Neural-network predictions (not first-principles results).

Q: What does ML-r2SCAN, quasi-harmonic to first order give for YMn2NbBO9 in Pmmn, no. 59?
A: The mean linear thermal expansion at 300 K by r2SCAN is 5.8 10⁻⁶/K.

Task: estimate the ML-r2SCAN+rVV10 with HSE06 band edges result for monolayer BiOCl on Mg(10-10) (remark: this method failed a lab check).
Answer: electron barrier -0.52 eV